Estimates, from a fitted model

For each compound: ML-estimated second-order elastic constant C11 [GPa]; ML-estimated bulk modulus [GPa]; ML-estimated formation enthalpy [eV per atom]; ML-estimated Debye temperature [K]; ML-estimated linear thermal expansion coefficient [10⁻⁶/K]
B0.02C0.98 is 950, 388, -0.01, 1903, 1.9
HoGe0.86Nb0.14O3 is 219, 134, -2.9, 405, 6.4
V1.18Fe0.82 is 277, 201, -0.14, 489, 10.3
NiCsH3 is 37.9, 18.6, -0.20, 188, 26.6
Fe1.05Mn0.0095Al0.0005Ge0.96H6O6 is 114, 75, -1.3, 517, 15.7
Ta0.25W0.75 is 463, 280, -0.10, 351, 5.2
Sr0.97Ca0.03 [Fm-3m] is 17.4, 12.2, -0.02, 144, 23.4
CoEr3SbAs3 is 154, 89, -1.1, 265, 12.7
PdIrCl6 [R-3] is 31.1, 20.1, -0.60, 167, 24.5
Mn2.43Cd0.47Ca0.1128Sr0.0072Ga1.98Si3O12 is 277, 165, -2.6, 606, 6.7
PbNi0.3Ta0.7O3 is 183, 120, -2.2, 317, 8.6
Co2CdO4 is 265, 212, -1.3, 439, 6.8
cubic MoSiV [Im-3m] is 375, 221, -0.51, 542, 8.0
Au4Ni4As7 is 162, 115, -0.14, 230, 13.2
RbNiI3 is 27.6, 15.7, -0.9, 121, 31.1
NbMn2InO6 is 261, 160, -2.3, 455, 8.0
ErAsO4 is 258, 144, -2.7, 440, 5.4
cubic PbMg0.83Nb0.17O3 [Pm-3m] is 201, 125, -1.9, 372, 10.0
BaV2N2O11 is 63, 34.1, -1.6, 312, 17.9
CoFeCr is 247, 176, -0.03, 461, 11.4
Pb2MgBaO6 is 197, 123, -1.9, 348, 9.8
hexagonal Re0.22Ru0.78 [P63/mmc] is 586, 331, -0.06, 500, 6.3